{"compound": "BiTa on amorphous HfSiO4 with 7 O/nm² between them", "method": "ML-DFT (r2SCAN)", "remark": "a learned potential made the glass", "work of separation W_sep without relaxation [J/m^2]": 1.29}
{"compound": "a-Se₀.₄₈Ga₀.₂₈Te₀.₁₄Sb₀.₁", "method": "ML-r²SCAN+D3", "remark": "a learned potential made the glass", "ΔEf [eV/atom]": -0.41}
{"compound": "hexagonal close-packed Os", "system": "Y at infinite dilution", "method": "ML-DFT (r2SCAN)", "impurity solution energy relative to its pure element [eV]": 2.52}
{"compound": "hexagonal perovskite Ba₅Ta₄O₁₅", "system": "K atom occupying a Ba lattice site (KBa)", "method": "ML-hybrid DFT (HSE06)", "remark": "further charges may be stable", "(0/−1) charge transition level above the VBM [eV]": 0.52}
{"compound": "La5Pb3", "space_group": "P63/mcm", "system": "(10-12) surface", "method": "ML-DFT (r2SCAN)", "surface formation energy [J/m^2]": 0.74}
{"compound": "S2 Si1", "space_group": "I-42d", "system": "P atom occupying a Si lattice site (PSi)", "method": "an ML model of the study of a defect (r²SCAN, against HSE06's band edges)", "remark": "further charges may be stable", "defect formation energy at mid-gap under the most favorable growth conditions [eV]": 0.72}
{"compound": "amorphous Ni40Ti36Nb16La8 oxide", "method": "ML-r²SCAN with HSE06's shift", "remark": "a learned potential made the glass; this method failed a lab check", "predicted Eg (Tauc) [eV]": 4.06}
{"compound": "Ba1 Ca1 N2 Na2", "space_group": "Ccc2", "method": "ML-r²SCAN+rVV10", "Tr(κL)/3 of the isotopically pure material at 300 K (BTE, r2SCAN functional) [W m⁻¹ K⁻¹]": 2.58}
{"compound": "amorphous Te80Sc12La8 oxide", "method": "ML-r²SCAN+rVV10", "remark": "a learned potential made the glass", "elastic modulus [GPa]": 47.5}
{"compound": "Cd3 Ni2 Zr1", "space_group": "Ama2", "method": "ML-DFT (r2SCAN)", "predicted E_gap [eV]": 0.00}
{"compound": "SnO₂(110)/K₃OI(100) interface", "method": "ML-r²SCAN+rVV10 with HSE06 band edges", "valence band offset (SnO₂ relative to K₃OI) [eV]": -2.15}
{"compound": "ScGa on GaN(0001)", "method": "ML-DFT (r2SCAN)", "interfacial energy γ [J/m^2]": -0.19}
{"compound": "Ga2 Nb5 O20 Y3", "space_group": "I4₁/a", "method": "ML-DFT (PBEsol)", "shear modulus G [GPa]": 68}
{"compound": "Cd(0001)/ML α-In₂Se₃ (octahedral In down) contact", "method": "ML-r²SCAN+rVV10", "ideal work of separation (unrelaxed) [J/m^2]": 0.55}
{"compound": "a-Si-N (8 at.% N, balance Si, 2.368 g/cc)", "method": "ML-DFT (r2SCAN)", "remark": "a learned potential made the glass", "static relative permittivity": 17.0}
{"compound": "In1 Ir2 La2", "space_group": "P4/mbm", "method": "ML-DFT (r2SCAN)", "electrical resistivity at 300 K [μΩ·cm]": 115}
{"compound": "Ag1 Li3 Te2", "space_group": "Ibam", "method": "ML-r²SCAN+rVV10", "Tr(κL)/3 of the isotopically pure material at 300 K (BTE, r2SCAN functional) [W m⁻¹ K⁻¹]": 1.28}
{"compound": "AgTl2TaS4", "space_group": "C2", "method": "ML-r²SCAN+rVV10", "predicted E_gap [eV]": 2.04}
{"compound": "Cl2 H34 Li24 O10", "space_group": "P-1", "method": "ML-r²SCAN+rVV10", "ΔHf [eV/atom]": -1.01}
{"compound": "Sc solute in hcp Co at 800 K", "method": "ML-DFT (r2SCAN)", "free energy of grain boundary segregation [eV]": -0.68}
{"compound": "a-S₀.₅₂Ge₀.₂₄Te₀.₁₈Si₀.₀₆", "method": "ML-r²SCAN+D3", "remark": "a learned potential made the glass", "predicted Eg (without band tails) [eV]": 1.72}
{"compound": "As4 Ba4 Ti1", "space_group": "P-43n", "method": "ML-r²SCAN and r²SCAN+rVV10", "static dielectric constant ε0": 17.5}
{"compound": "Cu1 O3 Zn3(100) slab", "space_group": "Cmc2₁", "method": "ML-RPBE", "ΔE_OH* (RPBE) [eV]": 0.55}
{"compound": "SiGe₃ channel with an Y₀.₆Zr₀.₄O₁.₇ dielectric", "method": "ML-r²SCAN with hybrid band edges", "remark": "a learned potential made the glass; this method failed a lab check", "electron tunneling barrier [eV]": 2.19}